These calculated values have been blurred a little, so none is exact.

The short answer is that the approximate HSE06 binding energy (positive if they attract) (between neutral defects) for an In vacancy neighboring substitutional Te on the As site in CuAu-type In0.5Ga0.5As (ordered mixed crystal) (remark: v_In can rearrange into a lower defect) is 2.12 eV.
Question: For an O vacancy neighboring substitutional F on the O site in rutile germanium(IV) oxide, what is the binding energy (positive if they attract) (between neutral defects) in approximate HSE06? Answer: about 0.2 eV.
We report the approximate HSE06 binding energy (positive if they attract) (between neutral defects) for Si on La's site next to Zr on La's site in hexagonal La2O3 (P-3m1) (remark: the host may rearrange around Si_La–Zr_La(0); a level of Zr_La(0) may be missing) as about 0.84 eV.
Here the binding energy (positive if they attract) (between neutral defects) for a native Ga interstitial neighboring substitutional C on the O site in monoclinic gallium sesquioxide is given by approximate HSE06 as about 2.6 eV.
In the approximate HSE06 description of substitutional Sc on the Si site neighboring substitutional N on the C site in 4H-carborundum, the binding energy (positive if they attract) (between neutral defects) is 4.1 eV.
Modelling substitutional Ti on the Hf site neighboring substitutional Al on the Hf site in ordered Hf0.5Zr0.5O2 (Pc, ordered mixed crystal) (remark: Al_Hf–Ti_Hf can rearrange into a lower defect) with approximate HSE06, one finds that the binding energy (positive if they attract) (between neutral defects) is 0.5 eV.
For a system consisting of substitutional Sc on the Mg site neighboring substitutional Na on the Mg site in rock salt magnesium monoxide, the approximate HSE06 binding energy (positive if they attract) (between neutral defects) is about 6.0 eV.
Modelling H at an interstitial site neighboring substitutional Sn on the Ge site in zinc blende Si0.5Ge0.5 (ordered mixed crystal) (remark: Sn_Ge(0) can rearrange into a lower defect) with approximate HSE06, one finds that the binding energy (positive if they attract) (between neutral defects) is 0.27 eV.
Note on a N vacancy neighboring substitutional C on the N site in wurtzite aluminium nitride: binding energy (positive if they attract) (between neutral defects) with approximate HSE06 is about 3.34 eV.
